Machine-learning estimates, not calculations

| Compound | Theory | Remark | Work of separation W_sep [J/m2] |
|---|---|---|---|
| osmium diboride (210) (ruthenium diboride type) covered by rhodium (001) | estimated r2SCAN+rVV10 | this method has passed no lab check, and failed one on pairs that react | 4.3 |
| Nb₅Te₄ (110) on top of PdCoO₂ (0001) | estimated r2SCAN+rVV10 | - | 2.9 |